ML estimates for materials that may not exist.

| formula | theory | remark | density ρ [g/cc] |
|---|---|---|---|
| amorphous Sb85Si15 oxide | ML-r²SCAN+rVV10 | a learned potential made the glass | 5.2 |
| a-Hf-Si-Al-Ge-O (cation ratio Hf:Si:Al:Ge = 66:13:11:10) | ML-r²SCAN+rVV10 | a learned potential made the glass | 7.4 |
| amorphous Ta-doped La2O3 (24 cation % Ta) | ML-r²SCAN+rVV10 | a learned potential made the glass | 6.8 |
| amorphous Ti70Y21Nb9 oxide | ML-r²SCAN+rVV10 | a learned potential made the glass | 4.4 |